SrPtF6 [P-1, no. 2]
functional: ML-DFT (r2SCAN)
effective mass of a hole (m*h): 6.4 m₀

Na5AuO3 [C2/m, no. 12], Na vacancy
functional: ML-hybrid DFT (HSE06)
remark: further charges may be stable
(+/0) CTL above the VBM: 0.11 eV

FeCu8GeAsO8 [Pmc21], (012) surface
functional: ML-DFT (r2SCAN)
work function: 4.98 eV

MgHgSb2F14 [R-3, no. 148], at 300 kelvin
functional: ML-r2SCAN+rVV10
kL (no isotope scattering): 1.37 W/(m K)

Hf4FeBi2 [I4/mcm], (001) surface
functional: an ML model of the study of adsorption in HSE06 (starting from r2SCAN's structures)
HSE06 adsorption energy of O: -2.89 eV

VP4 [C2/m]
functional: ML-DFT (r2SCAN)
formation energy from the elements: -0.38 eV atom⁻¹

(112) Al4GeSb2Te surface [I-42m, no. 121], from the bulk band edges
functional: ML-r2SCAN+rVV10
ionisation energy: 5.11 eV

a-Sc0.8Si0.2O1.6/Ge stack
functional: ML-r2SCAN with hybrid band edges
remark: a learned potential made the glass; this method failed a lab check
electron barrier height: 3.02 eV

Ba3HfF10 [Cmcm, no. 63], K at the Ba position
functional: ML-r2SCAN with HSE06 band edges
remark: further charges may be stable
(0/-) CTL above the VBM: 2.40 eV

NiAl (110)/Bi2O3 (−101)
functional: ML-r2SCAN+rVV10 with HSE06 band edges
Schottky barrier to the conduction band: 1.29 eV

Au3Zn5 [Cmmm, no. 65]
functional: ML-DFT (r2SCAN)
formation energy from the elements: -0.17 eV atom⁻¹

Ag2BeSiSe4 [I-4]
functional: ML-DFT (r2SCAN)
K0: 62 GPa

amorphous Ga92La8 oxide
functional: ML-DFT (r2SCAN)
remark: a learned potential made the glass
predicted energy gap including band tails: 3.25 eV

non-crystalline Si20As31S49
functional: an ML model of a learned potential
density (d): 2.46 g/cm³

Ni (001)/Ta2O5 (111)
functional: ML-r2SCAN+rVV10 with HSE06 band edges
Schottky barrier to the conduction band: 1.11 eV

non-crystalline Ta28In8Te64
functional: ML-r2SCAN with HSE06's shift
remark: a learned potential made the glass; this method failed a lab check
predicted Tauc gap: 1.28 eV

cubic Ar (111) with a ferroelectric orthorhombic HfO2 (110) overlayer
functional: ML-r2SCAN+rVV10 with HSE06 band edges
ΔEv (HfO2 relative to Ar): 4.21 eV

BaTi4N6 [Cmcm, no. 63]
functional: ML-B3LYP
remark: without LO-TO splitting
highest-frequency Γ mode without LO–TO splitting: 832 cm^-1

(110) SrSnSe2 surface [Pmc21, no. 26], from the bulk band edges
functional: ML-hybrid DFT (HSE06)
ionisation energy: 4.25 eV

Ba2HfGeO6 [Fm-3m]
functional: ML-hybrid DFT (HSE06)
predicted band gap: 5.80 eV

Sn2Te3 [R-3m, no. 166], neutral Sn vacancy, μ_Sn at the Sn-rich limit
functional: ML-DFT (r2SCAN)
energy of formation: 1.14 eV

1L-SnSe in contact with Ta2Se
functional: ML-r2SCAN+rVV10
unrelaxed interfacial cleavage energy: 0.38 J/m2

Hf6PdAl2 [P-62m, no. 189]
functional: ML-DFT (PBEsol)
shear modulus: 64 GPa

(010) Ca2CoC4 surface [Ibam, no. 72]
functional: ML-DFT (r2SCAN)
work function: 2.13 eV